Estimates, from a fitted model

ML-estimated fundamental band gap [eV]:
PbMo0.92W0.08O4: 3.52
Cs2ReH9: 5.07
NaEuGeS4 [P2_1]: 1.79
KPS2: 2.60
Ba5In4S7O4: 2.81
H9ReN7Cl2: 2.97
CsNdTiO4: 4.16
Cs3Y(AsSe4)2: 1.64
KSmSnSe4: 1.88
BaMg6Ga6Se16: 2.68
MgSr2TeO6: 4.29
Cs0.1ZrCu1.9S3: 1.34
NaInS1.8Se0.2: 2.83
Rb2SrGe3O8: 4.89
Y2SeI2O11: 4.27
Ba2In0.7As1.3S5: 2.30
Al1.4Fe0.6O3: 2.79
Ba2SiTe2S2: 2.42
BI: 3.58
Ga4GeSe7 [Pc]: 2.50
Rb4Ag9(BiS3)4: 1.42
K5Yb3GeS9: 2.36
Lu0.65Tm0.35VO4: 3.64
Ba0.98SiAg1.93Sn0.03Se4: 1.78
MgPd(AlO3)2: 2.62
KEuAs: 0.73
Ga3AgAs2O2: 0.98
CuAl0.9Rh0.1GeTe4 [I-4]: 0.71
Eu0.96Al0.04Sb0.1Te0.9: 1.60
K2Pd0.01C0.99O3: 4.49
NAg0.02H3.98IO4: 3.36
Ga0.61Mn0.39N: 2.24